Machine-learning estimates, not calculations

CsPbCl3(100) (Pm-3m)/Ba2OTe(001) (P4/nmm) was studied in ML-predicted r2SCAN+rVV10, where its work of separation W_sep equals 0.41 J/m2.
Within ML-predicted r2SCAN+rVV10, Al(001)/MoB(110) (remark: this method has passed no lab check, and failed one on pairs that react) is found to have a work of separation W_sep of 3.05 J/m2.